Estimated by a model fitted to DFT

[estimated r²SCAN+rVV10] P6/mmm ThIr5(10-10) on C2/m Y2Si2O7(010) (remark: this method failed a lab check: work of separation): separation work = 1.7 J/m^2
[estimated r²SCAN+rVV10] Na(110) on HfSi(111) (FeB structure) (remark: this method has passed no lab check, and failed one on pairs that react): ideal work of separation (W_sep) = 1.1 J/m^2
[estimated r²SCAN+rVV10] LaCuOS(001) covered by LaRu2(100) (remark: this method failed a lab check: work of separation): separation work = 3 J/m^2
[estimated r²SCAN+rVV10] NaInS2(10-11) covered by IrSi(011) (remark: this method failed a lab check: work of separation): separation work = 0.9 J/m^2